Surrogate-model predictions

With ML-predicted r2SCAN+rVV10, we obtain for P6/mmm HfB2(10-11) on Fm-3m NaF(100) (remark: this method failed a lab check: work of separation) an ideal work of separation (W_sep) of 0.7 J m-2.
With ML-predicted r2SCAN+rVV10, we obtain for P6222 NbSi2(0001) on Fm-3m Ni(100) an ideal work of separation (W_sep) of 5 J m-2.
With ML-predicted r2SCAN+rVV10, we obtain for Fd-3m HfW2(100) on P6/mmm NbAu2(11-20) an ideal work of separation (W_sep) of 4.9 J m-2.
With ML-predicted r2SCAN+rVV10, we obtain for LuMg (100) deposited on Ti9Se2 (100) an ideal work of separation (W_sep) of 2.9 J m-2.
With ML-predicted r2SCAN+rVV10, we obtain for Pt(111) on Mo-ended MoB2(0001) (rhombohedral MoB2 structure) (remark: this method has passed no lab check, and failed one on pairs that react) a separation work of 5 J m-2.
Calculations on Nb2C (0001) with a Ce (111) overlayer with ML-predicted r2SCAN+rVV10 (remark: this method has passed no lab check, and failed one on pairs that react) yield a separation work of 3.3 J m-2.
Calculations on TaN (11-20) [P-6m2] deposited on TbPO4 (110) with ML-predicted r2SCAN+rVV10 (remark: this method failed a lab check: work of separation) yield an ideal work of separation (W_sep) of 2.1 J m-2.
With ML-predicted r2SCAN+rVV10, we obtain for Ti3O (0001) deposited on FeNi3 (111) an ideal work of separation (W_sep) of 5.4 J m-2.
Calculations on Ni3Se2 (10-11) deposited on Ti5Si4 (001) with ML-predicted r2SCAN+rVV10 yield an ideal work of separation (W_sep) of 2.6 J m-2.
Calculations on YbPd (111) deposited on Au (110) with ML-predicted r2SCAN+rVV10 yield an ideal work of separation (W_sep) of 2.9 J m-2.
Calculations on B-terminated TiB2 (0001) with a Ca (001) overlayer with ML-predicted r2SCAN+rVV10 (remark: this method has passed no lab check, and failed one on pairs that react) yield a separation work of 3.4 J m-2.
With ML-predicted r2SCAN+rVV10, we obtain for Pm-3m Ba3SnO(100) on Fd-3m YRh2(100) an ideal work of separation (W_sep) of 2.5 J m-2.